crystal	symmetry	functional	best-axis ρλ [×10⁻¹⁶ Ω m²]
Zr4FeZn	P4/mcc	ML-r²SCAN	18